A fitted model's guesses for known or invented materials (not simulated directly):

We ran ML-r2SCAN+rVV10 on the single-layer phosphorene/TiSe2 interface and found that its unrelaxed work of separation is 0.29 J/m².
When a CrAlNa2O4(001) slab [P2/m] is calculated with ML-r²SCAN, the ionization energy is 1.87 eV.
When a RbHoS2(10-14) (R-3m)/SrTiO3(110) (Pm-3m) junction is calculated with ML-r2SCAN+rVV10 with HSE06 band edges (remark: 4f levels left out), the valence offset (film less substrate) is 2.04 eV.
We ran ML-r²SCAN on the AlGaAs2(001)–YRh5 interface and found that its interface energy is -0.72 J/m².
When Ti4CaN6 [Cmcm] is calculated with ML-r²SCAN, the predicted band gap is 0.35 eV.
When Mo diffusion via vacancies in AlMoWTa [Pmmm] (path: the easiest) is calculated with ML-r2SCAN on a learned potential's paths, the migration barrier is 2.48 eV.
When melt-quenched amorphous Ge–As–Te–Se (17 at.% Ge, 18 at.% As, 37 at.% Te and 28 at.% Se) is calculated with ML-r2SCAN+rVV10 (remark: a learned potential made the glass), the density is 4.90 g/cm³.
When Li2SiSe3 [Cmc21] is calculated with ML-r²SCAN, the mean lattice thermal conductivity with one isotope of each element at 300 K by the Boltzmann equation in r2SCAN is 3.7 W/(m K).
We ran ML-r2SCAN, quasi-harmonic to first order on FeU2C2 [I4/mmm] and found that its mean linear thermal expansion at 300 K by r2SCAN is 6.3 10⁻⁶/K.
We ran ML-r2SCAN+rVV10 on the Na(110)/TaN-terminated Ta2N(−12−11) (ε-Fe2N type) interface (remark: this method failed a lab check) and found that its work of separation is 1.19 J/m².
We ran ML-r2SCAN with HSE06 band edges on the AlN(0001)–ScP interface (remark: this method failed a lab check) and found that its electron barrier is 2.72 eV.
We ran ML-HSE on GdB3O6 [R3c] and found that its electronic permittivity is 2.68.